Surrogate-model predictions for possibly hypothetical materials (not calculations)

Cl14H10Br2FeN2S2 [P2/c, #13] / ML-r2SCAN+rVV10 / formation energy -0.55 eV/atom
ordered Hg0.5Cd0.5S [Pmn2_1, #31], La_{Hg} / ML-r2SCAN+rVV10 with HSE06 band edges (remark: further charges may be stable) / transition level above valence band (+1/0) 1.20 eV
TaB on Ga2AsSb(001) / ML-r2SCAN with HSE06 band edges (remark: this method failed a lab check) / electron barrier 0.19 eV
ruthenium (11-20)/1L indium monoselenide contact / ML-r2SCAN+rVV10 with HSE06 band edges (remark: this method failed a lab check) / electron barrier 1.03 eV